Surrogate-model predictions

crystal; case; functional; remark; result
sapphire (Al2O3); defect pair of a beryllium dopant on an aluminum site and a titanium dopant on an aluminum site; surrogate hybrid DFT (HSE06); -; binding energy (positive if they attract) (Be_Al(-1) + Ti_Al(-1) → Be_Al–Ti_Al(-2)) -0.37 eV
monoclinic HfO2; defect pair of a niobium dopant on a hafnium site and interstitial chromium; ML-hybrid DFT (HSE06); shallow levels aren't counted; transition level above valence band (+2/+1) 3.21 eV